{"compound": "In2Pd3Y", "space_group": "P-3m1, no. 164", "method": "ML-DFT (r2SCAN)", "smallest eigenvalue of the unscreened plasma frequency tensor [eV]": 4.53}